a-In0.49Zn0.29Sn0.22Ox | ML-r²SCAN+rVV10 (remark: a learned potential made the glass) | elastic modulus 109 GPa
a-Zr0.3W0.21Se0.49 | ML-r²SCAN+rVV10 (remark: a learned potential made the glass) | elastic modulus 75 GPa
amorphous Zr73Ti17Si10 oxide | ML-r²SCAN+rVV10 (remark: a learned potential made the glass) | elastic modulus 130 GPa
a-Ba0.39Te0.05Se0.56 | ML-r²SCAN+rVV10 (remark: a learned potential made the glass) | elastic modulus 28.2 GPa
amorphous Zr72Al28 oxide | ML-r²SCAN+rVV10 (remark: a learned potential made the glass) | elastic modulus 144 GPa
amorphous Ge44Sb14Se32Te10 | ML-r²SCAN+rVV10 (remark: a learned potential made the glass) | elastic modulus 32.5 GPa
a-W0.14Si0.19Te0.67 | ML-r²SCAN+rVV10 (remark: a learned potential made the glass) | elastic modulus 22.2 GPa
amorphous Te85O15 oxynitride with 30% N | ML-r²SCAN+rVV10 (remark: a learned potential made the glass) | elastic modulus 45.0 GPa
amorphous Al76Lu24 oxide | ML-r²SCAN+rVV10 (remark: a learned potential made the glass) | elastic modulus 138 GPa
a-B0.28C0.65N0.07 (3.468 g/cm3) | ML-r²SCAN+rVV10 (remark: a learned potential made the glass) | elastic modulus 719 GPa
a-Si0.76Al0.16Mg0.08O1.84 | ML-r²SCAN+rVV10 (remark: a learned potential made the glass) | elastic modulus 75 GPa
a-In0.52Ga0.36W0.12O1.68 | ML-r²SCAN+rVV10 (remark: a learned potential made the glass) | elastic modulus 99 GPa
Ni0.74W0.22Sn0.04 metallic glass | ML-DFT (r2SCAN) (remark: a learned potential made the glass; the modulus is about 15% above a fully relaxed glass's) | elastic modulus 148 GPa
amorphous Hf62Fe20Bi18 oxide | ML-r²SCAN+rVV10 (remark: a learned potential made the glass) | elastic modulus 113 GPa
amorphous Pt80W20 oxynitride with 15% N | ML-r²SCAN+rVV10 (remark: a learned potential made the glass) | elastic modulus 72 GPa
a-Nb0.38N0.13O0.09H0.4 (2.040 g/cm3) | ML-r²SCAN+rVV10 (remark: a learned potential made the glass) | elastic modulus 134 GPa
a-In0.53Zn0.37Sn0.1Ox | ML-r²SCAN+rVV10 (remark: a learned potential made the glass) | elastic modulus 107 GPa
a-Ga0.63Zn0.21In0.16Ox | ML-r²SCAN+rVV10 (remark: a learned potential made the glass) | elastic modulus 108 GPa
a-Nb0.26Hf0.22Te0.52 | ML-r²SCAN+rVV10 (remark: a learned potential made the glass) | elastic modulus 49.2 GPa
a-Zn0.74W0.22Ta0.04O1.5 | ML-r²SCAN+rVV10 (remark: a learned potential made the glass) | elastic modulus 69 GPa
amorphous Al70Ta17Bi13 oxide | ML-r²SCAN+rVV10 (remark: a learned potential made the glass) | elastic modulus 123 GPa
Ni0.53Ta0.47 metallic glass | ML-DFT (r2SCAN) (remark: a learned potential made the glass; the modulus is about 15% above a fully relaxed glass's) | elastic modulus 147 GPa
a-As0.2Sb0.46Te0.34 | ML-r²SCAN+rVV10 (remark: a learned potential made the glass) | elastic modulus 25.5 GPa
a-Ni0.41As0.25Se0.34 | ML-r²SCAN+rVV10 (remark: a learned potential made the glass) | elastic modulus 42.2 GPa
a-P0.06Te0.94 | ML-r²SCAN+rVV10 (remark: a learned potential made the glass) | elastic modulus 19.1 GPa
a-B0.76Ba0.24O1.38 | ML-r²SCAN+rVV10 (remark: a learned potential made the glass) | elastic modulus 43.4 GPa
a-Hf0.7Nb0.25Ta0.05O2.15 | ML-r²SCAN+rVV10 (remark: a learned potential made the glass) | elastic modulus 128 GPa
a-B0.74Sr0.26O1.37 | ML-r²SCAN+rVV10 (remark: a learned potential made the glass) | elastic modulus 50.6 GPa
amorphous Sn58Al36In6 oxide | ML-r²SCAN+rVV10 (remark: a learned potential made the glass) | elastic modulus 143 GPa
amorphous hafnium aluminum zirconium oxynitride (Al/(Hf+Al+Zr) = 0.36, Zr/(Hf+Al+Zr) = 0.2, N/(N+O) = 0.45) | ML-r²SCAN+rVV10 (remark: a learned potential made the glass) | elastic modulus 162 GPa
amorphous silicon phosphorus oxynitride (P/(Si+P) = 0.36, N/(N+O) = 0.6) | ML-r²SCAN+rVV10 (remark: a learned potential made the glass) | elastic modulus 166 GPa
a-Te0.62Se0.38 | ML-r²SCAN+rVV10 (remark: a learned potential made the glass) | elastic modulus 17.5 GPa